Estimated by a model fitted to DFT

Formula; Theory; Work of separation [J/m²]
tetragonal bismuth oxyfluoride (001) grown on orthorhombic osmium diphosphide (101); ML-predicted r²SCAN+rVV10; 0.63